# Approximate values from a learned model for possibly hypothetical materials (not simulated directly)

According to ML-DFT (r2SCAN), Ca2Ta6O15(TeO3)2 (C2/m) has a r2SCAN Eg w/o SOC of 3.34 eV.